Zr3Ti3GaBi in P-3m1, #164; ML-r2SCAN+rVV10; formation energy -0.31 eV/atom